Formula  Symmetry  Case  Theory  Remark  Result
rhombohedral CeHgF6  R-3  (01-12) facet, from the bulk band edges  ML-r2SCAN  -  ionization potential 9.02 eV
CaPdF$_6$(01$\bar{1}$2) with a ScRh$_3$(111) overlayer  -  -  ML-r²SCAN+rVV10 with HSE06 band edges  this method failed a lab check  Schottky barrier to the conduction band 0.82 eV
Cu2S  R-3m  Co on Cu's site  an ML model of the study of a defect (r²SCAN, against HSE06's band edges, with one trapped carrier's self-interaction removed)  further charges may be stable  formation energy of the defect with the Fermi level at mid-gap, under growth conditions that favour it 1.03 eV
Pd$_2$Sr$_2$Ca  P4/mbm, tetragonal  -  ML-r2SCAN  -  estimated electronic band gap 0.00 eV
GaCo$_2$Sc$_4$Ge(112)  P4/mmm, tetragonal  -  ML-r2SCAN  -  E$_{vac}$ − E$_F$ 3.78 eV
CrBiO$_4$Mg(10$\bar{1}$)  P$\bar{1}$, triclinic  from the bulk band edges  ML-r²SCAN+U  -  ionization potential 4.76 eV
RuP$_2$(101)/CsAgO(110) junction  -  -  ML-r²SCAN+rVV10 with HSE06 band edges  -  valence band discontinuity ΔE$_v$ (positive if higher in RuP$_2$) 1.31 eV
Cd$_7$Ag$_{16}$CaSi$_8$S$_{32}$(001)  Cm, monoclinic  -  ML-r2SCAN  -  surface energy γ 0.36 J m⁻²
ScS$_6$Ge$_6$  P6/mmm, hexagonal  -  ML-r2SCAN  -  bulk modulus B$_0$ 49.2 GPa
Al$_4$SiSb$_2$Te  I$\bar{4}$2m, tetragonal  -  ML-r²SCAN+rVV10  -  m$_h$ 0.44 m₀
TaP$_3$  P2$_1$/m, monoclinic  -  ML-optB86b-vdW  -  E$_{form}$ -0.50 eV/atom
LaMn2O2(PO4)  Pnma  -  ML-r²SCAN+U  -  m$_h$ 4.3 m₀
amorphous Si–As–Te–Se (57 at.% Si, 18 at.% As, 14 at.% Te and 11 at.% Se)  -  -  ML-r²SCAN+rVV10  a learned potential made the glass  Young's modulus E 47.5 GPa
film of MnPt on a-SiO$_2$  -  -  ML-r2SCAN  a learned potential made the glass  unrelaxed work of separation 0.81 J m⁻²
BiP$_6$  C2/m, monoclinic  -  ML-r²SCAN+rVV10  -  shear modulus G 23.3 GPa
LiAlSe2  P1  -  ML-HSE06  -  estimated electronic band gap 3.97 eV
PdSr$_2$(100)  P4$_2$/mnm, tetragonal  -  ML-r2SCAN  -  surface energy γ 0.51 J m⁻²
Ba2PbWO6  Pmm2  -  ML-r2SCAN  -  bulk modulus B$_0$ 84 GPa
monolayer MoS2 on V(100)  -  -  ML-r²SCAN+rVV10 with HSE06 band edges  this method failed a lab check  Schottky barrier to the conduction band 1.20 eV
Ge$_2$Nb$_2$O$_7$  P2$_1$, monoclinic  -  ML-r2SCAN  -  shear modulus G 37.5 GPa
SrMgSn2Se4  P2/m  -  ML-r2SCAN  -  shear modulus G 28.9 GPa
MnNd2ZrS6  R3  -  ML-r2SCAN  without LO-TO splitting  highest optical phonon frequency at Γ 339 cm-1
Pd(001) on a CaO(110) substrate  -  -  ML-r²SCAN+rVV10 with HSE06 band edges  -  Schottky barrier to the conduction band 2.76 eV
amorphous Ge–Te–S (52 at.% Ge, 23 at.% Te and 25 at.% S)  -  -  ML-r²SCAN with HSE06's shift  a learned potential made the glass; this method failed a lab check  estimated Tauc gap 0.49 eV